Estimates, from a fitted model

For each compound: ML-estimated bulk modulus [GPa]; ML-estimated ΔH_f [eV/atom]; ML-estimated total thermal conductivity [W/(cm K)]; ML-estimated Debye θ [K]
Cr1 S3: 48.6, -0.63, 0.052, 374
Fe3B2: 224, -0.28, 0.243, 646
In5 K1 S8: 49.1, -0.87, 0.0166, 229
Sr5CrMoO11: 74, -2.79, 0.0160, 371
C1 Hf2 Si1: 187, -0.91, 0.300, 410
C1 Sb6 Sc2 Sn4: 54, -0.29, 0.095, 222
Fe1 In1 O6 Te1: 174, -1.56, 0.083, 488
hexagonal F2 Mn9 Sr1 (P6/mmm): 84, -0.76, 0.0477, 364
Mg0.97Mn0.03O2H2: 41.1, -1.90, 0.137, 572
Ba3Sr2Fe3As10O29: 64, -2.01, 0.0177, 327
Bi4 Cu1 O22 S1 Se6: 38.6, -1.15, 0.0141, 256
PH4As4O6Br: 20.4, -1.00, 0.0152, 226
TiAu0.8B1.17: 210, -0.74, 0.249, 467
Ni0.65Au0.35: 179, 0.02, 0.62, 285
Mg1 S7 Si2 Sr2: 47.4, -1.60, 0.0119, 316
Ce1 La1 O3: 119, -3.79, 0.0250, 354